Estimates for ideal, clean interfaces

| formula | theory | remark | interfacial work of separation [J/m2] |
|---|---|---|---|
| LaCu2(10-11)/rhombohedral lanthanum aluminate (01-12) interface | ML-estimated r2SCAN+rVV10 | this method failed a lab check: work of separation | 1.6 |
| titanium nitride (100)/BaNbO3(110) interface | ML-estimated r2SCAN+rVV10 | - | 1.2 |
| Fddd TiGe2(111) on Immm RbO(011) | ML-estimated r2SCAN+rVV10 | this method failed a lab check: work of separation | 0.5 |
| ferroelectric orthorhombic zirconia(110)/Sr2GeSe4(010) interface | ML-estimated r2SCAN+rVV10 | - | 0.9 |